Estimates, from a fitted model

# ML-estimated highest phonon frequency [cm⁻¹]; ML-estimated volume per atom [Å³]; ML-estimated heat of formation [eV atom⁻¹]; ML-estimated bulk modulus B [GPa]; ML-estimated total thermal conductivity [W/(m K)]
Ba2SrTeO6 | 750 15.84 -2.7 111 1.7
LiAgN2 | 1400 12.38 0.16 45.2 10
TlP3O7 | 1300 14.98 -2.1 25.6 1.9
Gd0.95Nd0.05Cr3B4O12 | 1300 9.71 -2.7 183 6.6
NbGe | 310 16.62 -0.48 171 16
Cs4MnSb2O7 | 720 21.8 -1.8 36.4 1.0
CrLiSe2 | 310 18.20 -1.0 52 1.7
C2Nb2O | 820 11.43 -1.1 229 24
Nd8Ti5Cd2Ir3Ru2 | 250 22.5 -0.46 82 3.6
Hg3O | 350 20.9 -0.18 35.6 1.8
Al2CuO12Si4 | 1200 12.03 -3.0 96 5.7
Ba4Cu(CN2)4F2 | 2100 15.97 -1.2 55 2.0
MgSiN | 740 13.34 -0.66 105 22
ZrBeS3 | 570 18.96 -1.5 70 3.2
Ga2PdS4 | 430 21.1 -0.8 37.7 5.3
Na2MgSeO5 | 930 12.62 -1.9 60 2.3
Sr3S2Cl2 | 250 27.8 -2.6 43.8 2.5